| crystal | space group | system | theory | remark | result |
|---|---|---|---|---|---|
| Fe₈Ni₂Ge | C2/m | (001)-oriented surface | ML-r2SCAN | - | E_surf 2.0 J m⁻² |
| BiNi2Te2 | R-3m | - | ML-r2SCAN+rVV10 | - | formation energy from the elements -0.2 eV per atom |
| CsBiUO₆ | Imma | - | ML-r2SCAN | - | elastic shear modulus 55 GPa |
| chalcopyrite-ordered In₀.₅Ga₀.₅As | - | gallium-site silicon (Si_Ga) | ML-HSE06 | further charges may be stable | (0/+) defect level above the top of the valence band 0.9 eV |
| columbite-type magnesium niobate (100)/tetragonal tin monoxide (001) interface | - | - | ML-r2SCAN+rVV10 with HSE06 band edges | - | VBO (MgNb₂O₆ − SnO) -2.5 eV |
| amorphous Hf0.6Sc0.4O1.8 on 4H-SiC | - | - | ML-r2SCAN with hybrid band edges | a learned potential made the glass; this method failed a lab check | CBO (Hf₀.₆Sc₀.₄O₁.₈ − 4H-SiC) 0.8 eV |
| Sr3Al3Ge2PO14 | P321 | Mg on Al's site | ML-HSE06 | further charges may be stable | (−/0) defect level above the top of the valence band 1.0 eV |
| NbIrNi₄ | P4/mmm | - | ML-r2SCAN | - | incompressibility 244 GPa |